Machine-learning estimates:

Calculations on Nb4Sb3 (space group Cmcm, no. 63) with ML-r²SCAN yield a density of states at the Fermi level of 0.546 per eV per atom. With ML-r²SCAN, we obtain for Co27SiGe3W9 (space group Amm2, no. 38) a magnitude of the spin polarization at the Fermi level of 3.5 %. With ML-r²SCAN, we obtain for Y2TeS4 (space group I4/m, no. 87) (at 300 K) a phonon thermal diffusivity of 2.38 mm²/s. Calculations on Tl3TaSeS3 (space group R3m, no. 160) with ML-r2SCAN+rVV10 and PBEsol+U yield a maximum effective transverse piezoelectric stress constant of a clamped thin film of 0.37 C m⁻².